compound	space group	theory	remark	result
Ba5Zn4Ga	P4/mmm	ML-r²SCAN	-	bulk elastic modulus 23.9 GPa
AlInMg2Se4	I-4, tetragonal	ML-r²SCAN	-	effective mass of holes 1.22 mₑ
amorphous Sc71Si22Pd7 oxide	-	ML-r²SCAN+rVV10	a learned potential made the glass	formation energy E_f -3.43 eV atom⁻¹
LaAlP2O8	P-3, trigonal	ML-HSE	-	high-frequency relative permittivity 2.93
W2Ca2O7	I41/a, tetragonal	ML-r²SCAN+U	-	G-modulus 77 GPa
amorphous Hf70Al20Y10 oxynitride with 48% N	-	ML-r²SCAN+rVV10	a learned potential made the glass	formation energy E_f -2.66 eV atom⁻¹
glassy Fe74Zr6B20	-	ML-r²SCAN	a learned potential made the glass	formation energy E_f 0.01 eV atom⁻¹
Rh2AgS4 (211) surface	Pmc21, orthorhombic	ML-r²SCAN	-	surface formation energy 0.74 J/m2